Crystal & Functional & Remark & Static dielectric constant \\
\hline
As0.05Se0.81S0.14 glass & ML-DFT (r2SCAN) & a learned potential made the glass & 7.8 \\
Si0.64Y0.16Al0.14P0.06O1.88 glass & ML-DFT (r2SCAN) & a learned potential made the glass & 6.01 \\
Sc0.56Ti0.44O1.72 glass & ML-DFT (r2SCAN) & a learned potential made the glass & 24.8 \\
amorphous In33Ag29Y20Zr18 oxide & ML-DFT (r2SCAN) & a learned potential made the glass & 18.8 \\
amorphous Ta55Si36Al9 oxide & ML-DFT (r2SCAN) & a learned potential made the glass & 9.8 \\
Hf0.5Ti0.3La0.2O1.9 glass & ML-DFT (r2SCAN) & a learned potential made the glass & 22.4 \\
hafnium aluminum yttrium oxynitride glass (Al/(Hf+Al+Y) = 0.35, Y/(Hf+Al+Y) = 0.03, N/(N+O) = 0.62) & ML-DFT (r2SCAN) & a learned potential made the glass & 20.1 \\
Ge0.2Te0.25Se0.55 glass & ML-DFT (r2SCAN) & a learned potential made the glass & 12.2 \\
amorphous Zr37Y36Ge27 oxide & ML-DFT (r2SCAN) & a learned potential made the glass & 17.2 \\
Ge0.51Zr0.22Si0.19Al0.08O1.96 glass & ML-DFT (r2SCAN) & a learned potential made the glass & 8.1 \\
silicon aluminum magnesium strontium oxynitride glass (Al/(Si+Al+Mg+Sr) = 0.31, Mg/(Si+Al+Mg+Sr) = 0.21, Sr/(Si+Al+Mg+Sr) = 0.1, N/(N+O) = 0.44) & ML-DFT (r2SCAN) & a learned potential made the glass & 9.4 \\
amorphous Zn46La32Hf22 oxide & ML-DFT (r2SCAN) & a learned potential made the glass & 19.5 \\
amorphous Al30Ge24S46 & ML-DFT (r2SCAN) & a learned potential made the glass & 11.8 \\
yttrium tungsten oxynitride glass (W/(Y+W) = 0.2, N/(N+O) = 0.06) & ML-DFT (r2SCAN) & a learned potential made the glass & 18.5 \\
Al0.66Sr0.15La0.13Nb0.06O1.485 glass & ML-DFT (r2SCAN) & a learned potential made the glass & 11.8 \\
Sn0.38In0.34Zn0.28Ox glass & ML-DFT (r2SCAN) & a learned potential made the glass & 15.3 \\
glassy 53.8La2O3·46.2TiO2 & ML-DFT (r2SCAN) & a learned potential made the glass & 24.5 \\
Ge0.35Te0.4Se0.25 glass & ML-DFT (r2SCAN) & a learned potential made the glass & 18.4 \\
Si0.31As0.2Te0.15Se0.34 glass & ML-DFT (r2SCAN) & a learned potential made the glass & 8.6 \\
amorphous Si57Mg26P17 oxynitride with 20% N & ML-DFT (r2SCAN) & a learned potential made the glass & 6.27 \\
Zr0.89Hf0.07Ge0.04O2 glass & ML-DFT (r2SCAN) & a learned potential made the glass & 23.2 \\
Al0.57Si0.3Hf0.13O1.715 glass & ML-DFT (r2SCAN) & a learned potential made the glass & 8.0 \\
Sn0.4Ga0.36Si0.24O1.82 glass & ML-DFT (r2SCAN) & a learned potential made the glass & 10.6 \\
amorphous Ti64Mg36 oxide & ML-DFT (r2SCAN) & a learned potential made the glass & 22.8 \\